Values estimated by a neural network for materials that may not exist (not calculations)

ML-r2SCAN meta-GGA run on BaSi2 (P6/mmm) finished: vibrational free energy (50 K) = 32.5 meV/atom
ML-r2SCAN meta-GGA run on orthorhombic Pt5Sb4Sr2 (Fmmm) finished: permittivity at 633 nm (ε1) = -1.4